About these data: all values are estimated by a machine-learned model of the named method and are neither calculated nor measured. Some random noise has been added.

The ML-estimated DFT-HSE06 binding energy of the complex for neutral defects (energy released on pairing) for Na on Si's site next to interstitial Co in zinc-blende SiGe (F-43m, an ordered alloy) is 2.06 eV.
[ML-estimated DFT-HSE06] The E_bind (neutral pair from neutral constituents, positive if bound) for Nb on Si's site next to Re on Si's site in diamond cubic Si (Fd-3m) is 2.17 eV.
Entry for the (S_i–O_Si) defect complex in zinc-blende Si0.5Ge0.5 (F-43m, alloy in an ordered configuration): ML-estimated DFT-HSE06 binding energy (positive if they attract) (between neutral defects) = about 1.94 eV.
[ML-estimated DFT-HSE06] The binding energy Eb (neutral defects, positive = bound) for Y on Si's site next to interstitial O in zinc-blende SiGe (F-43m, an ordered alloy) is 1.43 eV.
The ML-estimated DFT-HSE06 number for the capture energy (drop in energy on adding one neutral interstitial to the neutral cluster) of the As2V cluster in diamond-cubic germanium (Fd-3m) with Ti at an interstitial site attached is about 2.6 eV.
Modelling a vacancy decorated with two C and one Bi on adjacent substitutional sites in diamond-cubic germanium (remark: all defects neutral) with ML-estimated DFT-HSE06, one finds that the overall binding energy is about 2.5 eV.
What does ML-estimated DFT-HSE06 give for the interstitial detachment energy (cost of moving the added interstitial far from the cluster, all species neutral) of H at an interstitial site held at the dopant-decorated vacancy Zn3V in Ge? 1.79 eV.
The ML-estimated DFT-HSE06 value of the complex binding energy for neutral pair from neutral constituents (> 0 is attractive) for the As_{Ge}-Ca_{Ge} associate in zinc-blende SiGe (alloy in an ordered configuration) is 1.3 eV.
Checked the ML-estimated DFT-HSE06 total complex binding energy (summed formation energies of the neutral constituents minus that of the neutral cluster) for the vacancy-centred AsInV cluster in diamond cubic Si (Fd-3m) and got 3.6 eV.
With exchange and correlation described by ML-estimated DFT-HSE06, the association energy for neutral pair from neutral constituents (positive = bound) for a vacancy of Ge next to Y on Si's site in zinc-blende SiGe (F-43m, an ordered alloy) is 2.9 eV.
We consider Cd on Ge's site next to Ta on Ge's site in diamond-cubic Ge (Fd-3m), for which the ML-estimated DFT-HSE06 association energy for neutral pair from neutral constituents (positive means attraction) is about 0.85 eV.
Within the ML-estimated DFT-HSE06 approximation, the complex binding energy (isolated defects minus complex) for neutral defects for the complex formed by a substitutional Pt dopant and a substitutional Ca dopant in silicon takes the value 1.4 eV.
In the case of the magnesium-sulfur pair (Mg_Si–S_Ge) in zincblende Si0.5Ge0.5 (alloy with ordered site occupancy), the E_bind (neutral defects, positive if bound) from ML-estimated DFT-HSE06 is 2.72 eV.
At the ML-estimated DFT-HSE06 level, the overall binding energy for a single AsSb2V defect in diamond-cubic germanium (remark: all defects neutral) is about 4.5 eV.
The ML-estimated DFT-HSE06 data give the Eb for neutral defects (energy cost of separating the pair) for a Cr–Fe defect pair (Cr_i–Fe_Si) in zinc-blende SiGe (F-43m, modeled as an ordered alloy) as 1.9 eV.
The ML-estimated DFT-HSE06 prediction for the neutral-interstitial binding energy of interstitial Ti trapped by a vacant site bordered by two N in substitutional positions in α-Ge is about 4.3 eV.
In this work, the binding energy E$_b$ (> 0 is attractive) for neutral pair from neutral constituents for O on Ge's site next to interstitial Mn in zinc-blende SiGe (F-43m, an ordered alloy) at the ML-estimated DFT-HSE06 level is about 2.2 eV.
